Estimated by a model fitted to DFT

Task: estimate the surrogate r²SCAN+rVV10 result for Cu2GeS3 (010) (Cc) on LiB3O5 (100) (Pna2_1).
Answer: work of separation 0.76 J/m²

Task: estimate the surrogate r²SCAN+rVV10 result for TiRu (110) (Pm-3m) on Pb2OClF (111) (Cmme) (remark: this method failed a lab check: work of separation).
Answer: work of separation 2.08 J/m²